| formula | symmetry | system | theory | surface energy σ [J/m2] |
|---|---|---|---|---|
| Cu3SbS3 | R3c | (11-20) surface | ML-r2SCAN meta-GGA | 0.36 |
| Zr2TiO6 | P321 | (11-20) surface | ML-r2SCAN meta-GGA | 1.29 |